Crystal & Symmetry & Theory & Result \\
\hline
tetragonal SrY$_{2}$Ge$_{4}$O$_{12}$ & P4/nbm & ML-r2SCAN, without spin-orbit coupling, averaged at 300 K, over all directions & mean hole mass 4.4 mₑ \\
monoclinic K$_{6}$Rb$_{4}$Ti$_{2}$Te$_{3}$O$_{15}$ & P2$_{1}$/c & ML-r2SCAN+rVV10 & hole mass 12.0 m_e \\
orthorhombic Cs$_{2}$MgAuAs & Cmcm & ML-DFT-r2SCAN & hole mass 1.21 m_e \\
Ca23PdZr4O32 & Cmmm & ML-DFT-r2SCAN & hole mass 12.3 m_e \\
tetragonal TlBiPa$_{2}$O$_{8}$ & I$\bar{4}$ & ML-DFT-r2SCAN & hole mass 1.66 m_e \\
trigonal CsKTeO$_{3}$ & P$\bar{3}$m1 & ML-DFT-r2SCAN & hole mass 4.5 m_e \\
monoclinic NaHg$_{3}$F$_{7}$ & C2/m & ML-DFT-r2SCAN & hole mass 4.4 m_e \\
K4Mn3F12 & I41/amd & ML-r2SCAN+U & hole mass 4.5 m_e \\
monoclinic Ba$_{2}$PuAg$_{2}$S$_{5}$ & C2/m & ML-r2SCAN+rVV10 & hole mass 1.19 m_e \\
tetragonal Na$_{2}$SnGeTe$_{2}$Se$_{3}$ & I$\bar{4}$ & ML-r2SCAN+rVV10 & hole mass 1.09 m_e \\
monoclinic CdNiO$_{2}$ & Pc & ML-DFT-r2SCAN & hole mass 1.87 m_e \\
tetragonal AgCuCdGeSe$_{4}$ & I$\bar{4}$ & ML-DFT-r2SCAN & hole mass 0.69 m_e \\
orthorhombic C$_{30}$H$_{30}$Al$_{8}$O$_{6}$ & Fdd2 & ML-r2SCAN+rVV10 & hole mass 7.2 m_e \\
triclinic Cs$_{2}$VI$_{4}$Br$_{2}$ & P$\bar{1}$ & ML-DFT-r2SCAN & hole mass 1.32 m_e \\
monoclinic H$_{6}$C$_{4}$N$_{3}$O$_{5}$ & Cc & ML-r2SCAN+rVV10 & hole mass 11.6 m_e \\
monoclinic Zr$_{2}$TiO$_{6}$ & C2/m & ML-r2SCAN+rVV10 & hole mass 2.00 m_e \\
trigonal Tl$_{3}$AgMo$_{2}$O$_{8}$ & P$\bar{3}$m1 & ML-DFT-r2SCAN & hole mass 4.6 m_e \\
triclinic N$_{6}$H$_{12}$O$_{2}$ & P$\bar{1}$ & ML-r2SCAN+rVV10 & hole mass 7.0 m_e \\
orthorhombic BaICl & Pnma & ML-r2SCAN+rVV10 & hole mass 1.61 m_e \\
monoclinic SrZrGe$_{2}$O$_{7}$ & Pm & ML-DFT-r2SCAN & hole mass 3.9 m_e \\
monoclinic NaYZrS$_{4}$ & P2/m & ML-r2SCAN+rVV10 & hole mass 0.83 m_e \\
TlF3 & Pm-3m & ML-r2SCAN+U & hole mass 2.03 m_e \\
monoclinic C$_{4}$H$_{12}$AgAsP$_{5}$ & Cc & ML-r2SCAN+rVV10 & hole mass 4.0 m_e \\
monoclinic AgHgAsCl$_{6}$ & C2 & ML-r2SCAN+rVV10 & hole mass 2.08 m_e \\